Estimated by a model fitted to DFT

compound  functional  remark  work of separation [J/m²]
Al₃Sc(111) on BaO(001) (rock salt structure)  ML-estimated r²SCAN+rVV10  this method failed a lab check: a work of adhesion's change between two substrates  0.82
Pt₂B(101̄0) [P6₃/mmc]/Cu(110) [Fm3̄m] junction  ML-estimated r²SCAN+rVV10  -  3.04
Ti(0001) on Na₂O(110) (antifluorite structure)  ML-estimated r²SCAN+rVV10  this method failed a lab check: a work of adhesion's change between two substrates  2.03
Fd-3m TiW(100) [bcc (100)] on R-3m LaCuO2(01-12)  ML-estimated r²SCAN+rVV10  this method failed a lab check: work of separation  2.14
P4/nmm InBi(001) on P3121 AlAsO4(01-12)  ML-estimated r²SCAN+rVV10  this method failed a lab check: work of separation  0.75
ThTe(110) [Pm3̄m]/Ir₂Si(100) [Pnma] junction  ML-estimated r²SCAN+rVV10  -  3.85
TiTc(100) [Pm3̄m]/Zr₉S₂(001) [I4₁/amd] junction  ML-estimated r²SCAN+rVV10  -  5.49
V₆Si₅(010) [Ibam]/Ta₂C(011̄1) [P3̄m1] junction  ML-estimated r²SCAN+rVV10  -  4.17